Formula & Space group & Case & Theory & Remark & Result \\
\hline
Zr3Cu4Si2/CdZnTe2(110) contact & - & - & ML-r2SCAN with HSE06 band edges & this method failed a lab check & Schottky barrier to the valence band 1.03 eV \\
hexagonal In2FeSn2PtO12 & P-62m, no. 189 & - & ML-r2SCAN+U & - & max. phononic bandgap width 39 1/cm \\
tetragonal Ba4Fe3Pt2Au3 & P-4m2, no. 115 & - & ML-r²SCAN & - & L* (CIELAB colour) 72.5 \\
tetragonal ZrPd5Ge & P4/mmm, no. 123 & - & ML-r²SCAN & - & reflectance (λ = 550 nm) 60.6 % \\
Nb3V3Ga2Si2Ge2 & I212121 & - & ML-r²SCAN & - & smallest eigenvalue of the unscreened plasma frequency tensor 2.57 eV \\
Hg0.375Zn0.625S0.625Se0.375/Si0.03125Ge0.875Sn0.09375 on GaAs(001) & - & - & ML-HSE06 + spin-orbit coupling & - & estimated band gap Eg of Hg0.375Zn0.625S0.625Se0.375 1.54 eV \\
cubic BeMg3S4 & P-43m, no. 215 & H_{i}, under the most favorable growth conditions for the defect & ML-r2SCAN with HSE06 band edges & further charges may be stable & energy of formation for net charge -1 with the electron chemical potential at the VBM 4.60 eV \\
Mn2TaSe6 & P-31m & - & ML-r²SCAN & - & unsigned degree of spin polarisation at EF 93.6 % \\